Compound, Space group, System, Functional, Result
monoclinic Sr3Si2O5(OH)4, P21/m, -, ML-r2SCAN+rVV10, "isotopically pure average lattice thermal conductivity at 300 K (r2SCAN, BTE) 1.89 W/(m·K)"
tetragonal In2Ga4Ag3P3Se6, I-4m2, temperature: 300, ML-r2SCAN+rVV10, "isotopically pure average lattice thermal conductivity at 300 K (r2SCAN, BTE) 1.00 W/(m·K)"
monoclinic CaMg15Nb32O96, C2, at 300 K, ML-r²SCAN, isotopically pure lattice thermal conductivity 3.9 W/(m·K)
triclinic ZnGa2HfS6, P1, temperature: 300, ML-r2SCAN+rVV10, "isotopically pure average lattice thermal conductivity at 300 K (r2SCAN, BTE) 4.0 W/(m·K)"
monoclinic RbBr, C2/m, at 300 K, ML-r2SCAN+rVV10, isotopically pure lattice thermal conductivity 0.95 W/(m·K)
monoclinic YBiCo2Se5, P21/m, at 300 K, ML-r2SCAN+rVV10, isotopically pure lattice thermal conductivity 1.05 W/(m·K)
triclinic MnGa7Si8O28, P1, at 300 K, ML-r²SCAN, isotopically pure lattice thermal conductivity 6.8 W/(m·K)
triclinic CsNaMoO4, P-1, at 300 K, ML-r²SCAN, isotopically pure lattice thermal conductivity 0.66 W/(m·K)
monoclinic ordered SrCaSi0.5Ge0.5, P21/c, temperature: 300, ML-r2SCAN+rVV10, "isotopically pure average lattice thermal conductivity at 300 K (r2SCAN, BTE) 1.55 W/(m·K)"
SrNd2NiO5, Immm, at 300 K, ML-r2SCAN+U, isotopically pure lattice thermal conductivity 1.93 W/(m·K)
rhombohedral Y2Te3, R-3, at 300 K, ML-r2SCAN+rVV10, isotopically pure lattice thermal conductivity 2.64 W/(m·K)
triclinic Mg3UMn4CdO11, P1, at 300 K, ML-r2SCAN+U, isotopically pure lattice thermal conductivity 3.7 W/(m·K)
Rb3Ba6AcSb3P3, P1, temperature: 300, ML-r2SCAN+rVV10, "isotopically pure average lattice thermal conductivity at 300 K (r2SCAN, BTE) 0.55 W/(m·K)"
BaRbTiS3, C2/m, at 300 K, ML-r2SCAN+rVV10, isotopically pure lattice thermal conductivity 1.35 W/(m·K)
monoclinic BaAuO2, P2/c, at 300 K, ML-r²SCAN, isotopically pure lattice thermal conductivity 2.73 W/(m·K)
stannite-type Ag2ZnGeS4, -, -, ML-r²SCAN, "isotopically pure average lattice thermal conductivity at 300 K (r2SCAN, BTE) 1.20 W/(m·K)"
tetragonal PbSn3O8, P-421m, at 300 K, ML-r²SCAN, isotopically pure lattice thermal conductivity 17.7 W/(m·K)
AgInGeSe4, I-4, -, ML-r2SCAN+rVV10, "isotopically pure average lattice thermal conductivity at 300 K (r2SCAN, BTE) 1.93 W/(m·K)"
monoclinic K2MgBe2Se4, C2/m, -, ML-r²SCAN, "isotopically pure average lattice thermal conductivity at 300 K (r2SCAN, BTE) 1.85 W/(m·K)"
trigonal K3Ag3P2, P3221, at 300 K, ML-r2SCAN+rVV10, isotopically pure lattice thermal conductivity 1.00 W/(m·K)
Sb2Te3, C2/m, temperature: 300, ML-r2SCAN+rVV10, "isotopically pure average lattice thermal conductivity at 300 K (r2SCAN, BTE) 1.14 W/(m·K)"
Al5GeO2N5, P63mc, at 300 K, ML-r²SCAN, isotopically pure lattice thermal conductivity 84 W/(m·K)
Ge(IO3)4, P-1, at 300 K, ML-r²SCAN, isotopically pure lattice thermal conductivity 2.28 W/(m·K)
Dion–Jacobson CsBiNb2O7, -, at 300 K, ML-r²SCAN, isotopically pure lattice thermal conductivity 1.78 W/(m·K)
tetragonal VGa2FePdSe6, I4/m, at 300 K, ML-r²SCAN, isotopically pure lattice thermal conductivity 3.5 W/(m·K)
orthorhombic Cs2YMg2ScSe6, Cmcm, at 300 K, ML-r2SCAN+rVV10, isotopically pure lattice thermal conductivity 1.50 W/(m·K)
tetragonal YMg9Sc2N9, P-4m2, temperature: 300, ML-r²SCAN, "isotopically pure average lattice thermal conductivity at 300 K (r2SCAN, BTE) 9.8 W/(m·K)"
tetragonal MgBeSe2, P4/nmm, -, ML-r2SCAN+rVV10, "isotopically pure average lattice thermal conductivity at 300 K (r2SCAN, BTE) 8.8 W/(m·K)"
monoclinic In8Fe6Ag3S19, P21/c, -, ML-r²SCAN, "isotopically pure average lattice thermal conductivity at 300 K (r2SCAN, BTE) 1.03 W/(m·K)"
Ag2HgAsP, Cmc21, temperature: 300, ML-r²SCAN, "isotopically pure average lattice thermal conductivity at 300 K (r2SCAN, BTE) 0.56 W/(m·K)"
orthorhombic CsTl4Br5, Immm, temperature: 300, ML-r2SCAN+rVV10, "isotopically pure average lattice thermal conductivity at 300 K (r2SCAN, BTE) 0.39 W/(m·K)"
monoclinic Li3Mg2MoO6, C2/m, at 300 K, ML-r2SCAN+U, isotopically pure lattice thermal conductivity 4.9 W/(m·K)